These calculated values have been blurred a little, so none is exact

approximate r2SCAN gives H_int carrying total charge -1 in monoclinic HfO2 (remark: The r2SCAN search in the smaller supercell gave a path whose top lies 0.5 eV above this path's highest saddle in that same cell) an energy barrier for diffusion (excluding formation) (within the (1 0 0) plane) of 1.82 eV.